{"compound": "Ba4BeO5", "space_group": "P21", "method": "ML-r2SCAN", "total magnetic moment per atom [μB per atom]": 0.000}